LiZnBeAlS4 in Pc, temp. 300 K
functional: ML-r²SCAN
lattice contribution to thermal conductivity in the isotopically pure limit: 14.7 W/m·K

NH4Al4Br5 in Cmm2
functional: ML-r2SCAN+rVV10
predicted bandgap energy: 4.00 eV

Y2RhB6 in Pbam
functional: ML-r²SCAN
elastic shear modulus: 169 GPa

Hf8Nb8CuMo8Pd7 in P2/m
functional: ML-r²SCAN
ΔEf: -0.31 eV per atom

MgCa4Te5 in I-4, (001) slab
functional: ML-r²SCAN
E_surf: 0.39 J m⁻²

β-Al0.25In0.25Ga1.5O3/β-Al1.25In0.5Ga0.25O3 heterojunction, pseudomorphic on β-AlGaO3(001)
functional: an ML model of a dielectric-dependent hybrid + spin-orbit coupling
remark: this method failed a lab check
electron barrier from the first layer into the second layer: 0.40 eV

TaFe6Zn in Fm-3m
functional: ML-r²SCAN
predicted bandgap energy: 0.00 eV

Y2CoPt6Rh3O16 in P21, (010) slab
functional: an ML model of the study of adsorption in HSE06 (starting from r2SCAN's structures)
E_ads(O) from HSE06: 1.71 eV